# Approximate values from a learned model for known or invented materials (not simulated directly)

Formula & Symmetry & Case & Method & Remark & Result \\
\hline
CaIr$_4$Hf$_6$ & I$\bar{4}$2m, no. 121 & - & ML-r2SCAN meta-GGA & - & maximum plasma frequency 2.85 eV \\
Sc$_2$Hf$_3$H$_4$O$_2$ & I4/mmm, no. 139 & - & ML-r2SCAN meta-GGA & - & DOS(E$_F$) 0.320 per eV per atom \\
Hf$_4$GaPSe$_2$ & Fmm2, no. 42 & - & ML-r2SCAN meta-GGA & - & smallest principal plasma frequency 2.07 eV \\
NaBr & Fm$\bar{3}$m, no. 225 & - & ML-r2SCAN and r2SCAN+rVV10 & - & refractive index 1.657 \\
Cr$_2$Se$_2$S & C2/c, no. 15 & - & ML-r2SCAN+rVV10 and r2SCAN & - & average LO phonon energy 34.1 meV \\
TiAl$_{19}$In$_8$W$_{12}$N$_2$ & R3m, no. 160 & - & ML-r2SCAN+rVV10 & - & volume per atom 16.5 Å³ per atom \\
V$_5$MoCo$_4$ & P4/mmm, no. 123 & - & ML-r2SCAN meta-GGA & - & second-order elastic constant C$_{66}$ 86.6 GPa \\
CdGa$_2$Te$_2$Se$_2$ & C2, no. 5 & - & ML-r2SCAN and r2SCAN+rVV10 & - & phonon contribution to the static permittivity 3.05 \\
Cs$_4$Mg$_3$H$_{10}$ & Cmce, no. 64 & substitutional Li impurity at the Mg site & ML-DD-RSH-CAM & further charges may be stable & E$_c$ − ε(0/−) 3.19 eV \\
NaErS$_2$(0001)/Ag$_2$O(100) stack & - & - & ML-r2SCAN+rVV10 with HSE06 band edges & 4f levels left out & conduction band offset ΔE$_c$ (positive if lower in Ag$_2$O) 1.73 eV \\
Sr$_5$P$_2$RuSO$_4$ & P$\bar{1}$, no. 2 & - & ML-r2SCAN+rVV10 & - & ratio of bulk to shear moduli (K/G) 2.04 \\
Sm$_2$O$_2$(O$_2$) & P$\bar{1}$, no. 2 & - & ML-r2SCAN meta-GGA & - & density 7.00 g/cc \\
Ti4Co & Fdd2 & - & ML-r2SCAN meta-GGA & - & spin polarisation of the current 8 % \\
Hf3Tl3In3Pd8Pt3 & R3m & - & ML-r2SCAN meta-GGA & - & A$_U$ 0.31 \\
HfNF & R$\bar{3}$m, no. 166 & - & ML-HSE06 hybrid DFT & - & electronic part of the polarisability (α$_{el}$) 4.67 Å³ per formula unit \\
RbYOS & P6$_3$/mmc, no. 194 & - & ML-r2SCAN+SOC & - & spin-splitting energy ΔE (VB) 0.00 meV \\
V$_6$MnRh & Pm$\bar{3}$, no. 200 & - & ML-r2SCAN meta-GGA & - & imaginary part of the interband dielectric function at 1.25 eV 58.0 \\
SrGeS$_2$ & Pmc2$_1$, no. 26 & - & ML-r2SCAN+SOC & - & conduction-electron spin splitting 8.9 meV \\
Ba$_3$Fe$_2$S$_6$ & Cmce, no. 64 & - & ML-r2SCAN+U & - & predicted smallest valence-to-conduction band separation at the same k-point 1.42 eV \\
LiMn3O6 & Cm & at 300 K & ML-r2SCAN meta-GGA & - & lattice heat conductivity 13.7 W m⁻¹ K⁻¹ \\
PdAuSe$_4$ & C2/m, no. 12 & - & ML-r2SCAN meta-GGA & - & lowest plasmon excitation energy 19.3 eV \\
CaAg$_4$N$_2$(10$\bar{1}$4) & R$\bar{3}$m, no. 166 & - & ML-r2SCAN meta-GGA & - & isotropic part of the surface stress tensor (positive for tension) 0.89 N/m \\
YInIrPd$_3$ & F$\bar{4}$3m, no. 216 & - & ML-r2SCAN meta-GGA & - & imaginary part of the interband dielectric function at 1.5 eV 26.4 \\
K2Ag2HfSe4 & P42/mcm & - & ML-HSE06 hybrid DFT & - & predicted smallest valence-to-conduction band separation at the same k-point 2.85 eV \\
Nd$_2$LuCr$_2$HO$_{10}$ & Ibam, no. 72 & - & ML-r2SCAN meta-GGA & - & energy separation between the two lowest conduction bands 0.03 eV \\
C$_8$H$_{16}$N$_2$NiS$_2$ & C2/c, no. 15 & - & ML-r2SCAN+rVV10 shifted to the HSE06 gap & - & birefringence at 589 nm 0.226 \\
MnRu$_2$Pt & P4/mmm, no. 123 & - & ML-r2SCAN meta-GGA & - & solar absorptance of an opaque sample 28.2 % \\
La$_4$Y$_2$In$_9$CoCu$_2$ & Cm, no. 8 & - & ML-r2SCAN meta-GGA & - & smallest eigenvalue of the unscreened plasma frequency tensor 1.73 eV \\
La2Co2Ga2B & C2/m & (001) surface & ML-r2SCAN meta-GGA & - & isotropic part of the surface stress tensor (positive for tension) 0.84 N/m \\
ScTaCo2 & I4/mmm & - & ML-r2SCAN meta-GGA & - & Poisson's coefficient ν 0.276 \\
CaZr$_5$Sn$_6$ & Immm, no. 71 & - & ML-r2SCAN meta-GGA & - & width of the hyperbolic frequency range 0.000 eV \\
Ba$_2$Pd$_3$AgAl$_4$ & P$\bar{4}$m2, no. 115 & - & ML-r2SCAN meta-GGA & - & ratio of bulk to shear moduli (K/G) 4.27 \\